SrAu6Si in R-3m
functional: ML-r²SCAN
unscreened free-electron (Drude) plasma energy: 4.9 eV

tetragonal intermetallic TaNb₂Ni₂ in P4/mbm
functional: ML-r²SCAN
unscreened free-electron (Drude) plasma energy: 3.4 eV

tetragonal Sb₄CuP in P4/mcc
functional: ML-r²SCAN
unscreened free-electron (Drude) plasma energy: 5.9 eV

AgAuGa in P4/nmm
functional: ML-r²SCAN
unscreened free-electron (Drude) plasma energy: 7.7 eV

orthorhombic calcium aluminum zinc nitride (Ca₂₂Al₃Zn₇N₁₄) in Immm
functional: ML-r²SCAN
unscreened free-electron (Drude) plasma energy: 1.8 eV

tetragonal Gd₇ScGa₉SnPt₄₂ in P4mm
functional: ML-r²SCAN
unscreened free-electron (Drude) plasma energy: 3.2 eV

trigonal intermetallic ScAu₃Zn₂ in P3̄m1
functional: ML-r²SCAN
unscreened free-electron (Drude) plasma energy: 5.6 eV

rhombohedral intermetallic ScNiSn₂Rh₄ in R3̄m
functional: ML-r²SCAN
unscreened free-electron (Drude) plasma energy: 2.6 eV

Mg12ZnPd8Au3 in P2/m
functional: ML-r²SCAN
unscreened free-electron (Drude) plasma energy: 6.8 eV

rhombohedral scandium titanium carbide (Sc₂Ti₃C₄) in R3̄m
functional: ML-r²SCAN
unscreened free-electron (Drude) plasma energy: 2.7 eV

tetragonal beryllium copper germanide (Be₅CuGe₄) in P4/mmm
functional: ML-r²SCAN
unscreened free-electron (Drude) plasma energy: 8.2 eV

tetragonal ordered Ba₀.₁₂₅Ca₀.₈₇₅Ga₂SiNi in I4mm
functional: ML-r²SCAN
unscreened free-electron (Drude) plasma energy: 3.8 eV

orthorhombic zinc gallium germanide (Zn₅Ga₂Ge) in Pbam
functional: ML-r²SCAN
unscreened free-electron (Drude) plasma energy: 8.5 eV

orthorhombic iron gallium silicide (FeGaSi) in Pmmm
functional: ML-r2SCAN+rVV10
unscreened free-electron (Drude) plasma energy: 3.4 eV

In5Ge3 in P21/c
functional: ML-r²SCAN
unscreened free-electron (Drude) plasma energy: 4.0 eV

hexagonal thulium manganese germanide (TmMn₆Ge₆) in P6/mmm
functional: ML-r²SCAN
unscreened free-electron (Drude) plasma energy: 2.1 eV

monoclinic Y₄AuAsSe₂ in P2/m
functional: ML-r2SCAN+rVV10
unscreened free-electron (Drude) plasma energy: 2.9 eV

monoclinic intermetallic Ta₅Co in C2/m
functional: ML-r²SCAN
unscreened free-electron (Drude) plasma energy: 4.9 eV

monoclinic rhodium zirconium telluride (RhZr₂Te₄) in C2/m
functional: ML-r2SCAN+rVV10
unscreened free-electron (Drude) plasma energy: 2.8 eV

La13Ge14P6Rh20 in R-3m
functional: ML-r²SCAN
unscreened free-electron (Drude) plasma energy: 2.3 eV

tetragonal intermetallic CaMg₂Al₂ in I4̄2m
functional: ML-r²SCAN
unscreened free-electron (Drude) plasma energy: 5.3 eV

monoclinic intermetallic YNb₂Mn₉ in C2/m
functional: ML-r²SCAN
unscreened free-electron (Drude) plasma energy: 1.4 eV

tetragonal intermetallic EuCu₉Sn₄ in I4/mcm
functional: ML-r²SCAN
unscreened free-electron (Drude) plasma energy: 3.0 eV

monoclinic intermetallic ZrFeSn in C2/m
functional: ML-r²SCAN
unscreened free-electron (Drude) plasma energy: 2.8 eV

tetragonal Ca₃Ni₁₂Sn₂AsP₆ in P4/mmm
functional: ML-r²SCAN
unscreened free-electron (Drude) plasma energy: 3.9 eV

monoclinic Sc₆GaCu₅Ag₃Te in Cm
functional: ML-r²SCAN
unscreened free-electron (Drude) plasma energy: 2.7 eV

rhombohedral intermetallic Y₄Pt₂Al in R3̄m
functional: ML-r²SCAN
unscreened free-electron (Drude) plasma energy: 3.1 eV

tetragonal intermetallic CaLa₃In₁₂ in P4/mmm
functional: ML-r²SCAN
unscreened free-electron (Drude) plasma energy: 5.3 eV

tetragonal intermetallic LaCuGa₃ in I4̄m2
functional: ML-r²SCAN
unscreened free-electron (Drude) plasma energy: 4.8 eV

HfTaPt in P4/nmm
functional: ML-r²SCAN
unscreened free-electron (Drude) plasma energy: 4.5 eV

tetragonal ordered Fe₃Ga₀.₂Al₀.₈ in P4/mmm
functional: ML-r²SCAN
unscreened free-electron (Drude) plasma energy: 3.8 eV

Sc4As3Se in Cmmm
functional: ML-r2SCAN+rVV10
unscreened free-electron (Drude) plasma energy: 3.9 eV